Learned estimates of DFT results for real and hypothetical materials

NP [Fm3̄m], (100) face | ML-RPBE | E_ad of H using RPBE 0.17 eV
GaNF [C2/m] | ML-r²SCAN | electronic dielectric permittivity ε_el (r2SCAN meta-GGA) 2.89
Cs(HF)(H₂PO₄) [Pbca] | ML-r²SCAN | bulk modulus B_0 19.2 GPa
Se₅₉S₂₃Ge₁₄Sb₄ glass | ML-r2SCAN with HSE06's shift (remark: a learned potential made the glass; this method failed a lab check) | predicted Tauc band gap 1.76 eV
S₄₈As₂₇Ga₁₆Si₉ glass | an ML model of a learned potential | mass density 3.13 g/cc
amorphous Ti52Mg39Lu9 oxide | ML-r2SCAN+rVV10 (remark: a learned potential made the glass) | mass density 4.28 g/cc
LaBiTc₂O₁₀ [P1] | ML-r²SCAN | G 14.2 GPa
Sc₅Pd₆Ga [P3m1] | ML-r²SCAN | plasma frequency ω_p 3.68 eV